Estimates, from a fitted model

ML-estimated polycrystalline Young's modulus [GPa]:
Ti$_{2}$V$_{3}$NO$_{4}$ 264
AlNi$_{6}$GeC$_{4}$ 169
BaFe$_{2}$B$_{4}$ 211
TiCoP 313
tetragonal Mn$_{2}$Tl (I4/mcm, no. 140) 86
Ta0.99V0.01C 512
Cs2P2Pt 29.3
Ca$_{8}$Sc$_{2}$Al$_{9}$FePt$_{2}$ 87